Approximate values from a learned model.

Cu15Ta3Nb2S20 (space group #111) was studied in ML-r2SCAN, where its hole mass equals 1.2 m_e. Within ML-r2SCAN+rVV10, the (011) face of Cs2BaCd2Te4 (space group #72) is found to have an ionization potential of 4.5 eV.